The ML-estimated C_13 of Pd0.1Zn0.9Cl2 is 13.3 GPa (room temperature).